Properties predicted by machine learning for possibly hypothetical materials

ML-r2SCAN run on AgSe₂Y [P4/mnc, tetragonal] finished: c-axis hole effective mass = 0.66 m_0
ML-r2SCAN run on Y2BeS4 [Fd-3m] finished: phonon free energy at 1000 K = -313 meV/atom
ML-r2SCAN run on In₃O₆Tl [Cmc2₁, orthorhombic] finished: universal anisotropy index (5G_V/GR + KV/KR − 6) = 0.58
ML-r2SCAN run on Ca₅Cu₄InO₁₃Sr₂Y₃ [I4/mmm, tetragonal] finished: logarithmic volume derivative of the magnetic moment = 0.33
ML-r2SCAN run on La4Y2Zn9Cu3Pt12 [P-4m2] finished: stiffness matrix element C44 = 35.6 GPa
ML-HSE06 run on As₂LaRb₃S₆ [C2/m, monoclinic] finished: estimated minimum direct band gap with spin-orbit coupling = 3.05 eV
ML-r2SCAN+U+rVV10 shifted to the HSE06 gap run on Gd₂NiO₄ [I4/mmm, tetragonal] finished: reciprocal dispersive power = 27.7
ML-r2SCAN+rVV10 run on ClFIOTa [C2/m, monoclinic] finished: cohesion energy calculated with SO coupling = 5.12 eV atom⁻¹